Machine-learning estimates, not calculations

formula  method  remark  result
Fm-3m ZrO2(111) on R-3m GeSb2Te4(0001)  ML-r2SCAN+rVV10  -  work of separation (WoS) 0.33 J/m^2
P-3m1 Tm2O2S(01-11) on R-3m Bi2Te2S(0001)  ML-r2SCAN+rVV10  -  work of separation (WoS) 0.31 J/m^2
Ca(001) on top of BN(0001) (layered boron nitride structure)  ML-r2SCAN+rVV10  this method failed its lab check  interfacial cleavage energy 0.21 J/m^2
film of hexagonal Ta3AlC2(0001) on orthorhombic YAlO3(001)  ML-r2SCAN+rVV10  this method failed a lab check: work of separation  work of separation (WoS) 2.3 J/m^2
film of orthorhombic ScGe(111) on monoclinic NdPO4(010)  ML-r2SCAN+rVV10  this method failed a lab check: work of separation  work of separation (WoS) 0.89 J/m^2
film of pyrite-type PdAs2(110) on tetragonal Cu2ZnSiTe4(110)  ML-r2SCAN+rVV10  this method failed a lab check: work of separation  work of separation (WoS) 0.87 J/m^2
film of hexagonal TaS2(0001) on hexagonal YSi2(10-10)  ML-r2SCAN+rVV10  -  work of separation (WoS) 0.73 J/m^2
R-3c Al2O3(11-23) on R-3m RbSmSe2(10-14)  ML-r2SCAN+rVV10  -  work of separation (WoS) 1.35 J/m^2
film of B2 TbZn(100) on tetragonal Nb4O5(100)  ML-r2SCAN+rVV10  -  work of separation (WoS) 3.65 J/m^2
film of cubic Co2MnSi(111) on cubic Na2S(111)  ML-r2SCAN+rVV10  this method failed a lab check: work of separation  work of separation (WoS) 0.85 J/m^2
R-3c Al2O3(0001) on Pnma BaCl2(001)  ML-r2SCAN+rVV10  -  work of separation (WoS) 1.26 J/m^2
film of monoclinic Ga2O3(100) on orthorhombic MoO3(100)  ML-r2SCAN+rVV10  -  work of separation (WoS) 0.19 J/m^2